Surrogate-model predictions

1. SnF₄(001) (I4/mmm)/AgAlS₂(101) (I4̄2d) interface: ML-predicted r2SCAN+rVV10 W_sep 0.29 J/m^2
2. Re(0001)–MgWO₄(010) (wolframite type) interface: ML-predicted r2SCAN+rVV10 (remark: this method failed a lab check: a work of adhesion's change between two substrates) W_sep 1.1 J/m^2